Estimates for ideal, clean interfaces

compound	theory	remark	work of separation [J/m²]
Fm$\bar{3}$m TaN(100)/I$\bar{4}$2m Cu$_{2}$CdSnTe$_{4}$(001) stack	surrogate r²SCAN+rVV10	this method failed a lab check: work of separation	1.15